Values estimated by a neural network for real and hypothetical materials.

With ML-HSE06 with spin–orbit coupling, we obtain for Al0.5625Ga0.4375As/In0.5Ga0.5As on In0.6875Al0.3125P(001) (remark: this method failed a lab check) an E_v(Al0.5625Ga0.4375As) - E_v(In0.5Ga0.5As) of -0.35 eV.
Calculations on Ir3RhSe6 (#146) with ML-DFT-HSE06 yield an estimated bandgap energy of 0.98 eV.